Estimates for ideal, clean interfaces

Fd-3m MgCu2(111) on Pm-3n Nb3Te(111); surrogate r2SCAN+rVV10; work of separation 3.17 J/m²
Pbcn AlTaO4(010) on Pnma BiF3(010); surrogate r2SCAN+rVV10; work of separation 0.85 J/m²
tetragonal diplatinum silicide (101) on top of cubic scandium trialuminide (100); surrogate r2SCAN+rVV10; work of separation 3.36 J/m²
interface between Pt3Sn(111) and WC-terminated ζ-Fe2N-type ditungsten carbide (110); surrogate r2SCAN+rVV10 (remark: this method has passed no lab check, and failed one on pairs that react); work of separation 3.73 J/m²
cubic lithium sulfide (111) on top of tetragonal lutetium phosphate (100); surrogate r2SCAN+rVV10; work of separation 0.54 J/m²
P63/mmc Re(10-10) on P63/mmc Hf3Al3C5(0001); surrogate r2SCAN+rVV10; work of separation 4.17 J/m²
cubic ScPd3(100) on top of cubic iron monosilicide (100); surrogate r2SCAN+rVV10 (remark: this method failed a lab check: work of separation); work of separation 3.57 J/m²
hcp erbium(10-10) on top of body-centered cubic tantalum(110); surrogate r2SCAN+rVV10; work of separation 3.28 J/m²